Formula  Space group  Case  Theory  Remark  Result
film of zirconium disilicide (010) on Mn5Ge3 (10-10)  -  -  ML-r²SCAN+rVV10  this method failed a lab check  separation work 2.99 J/m^2
Y4TaAs4  Pc  (111) surface  ML-DFT-r2SCAN  -  work function φ 3.48 eV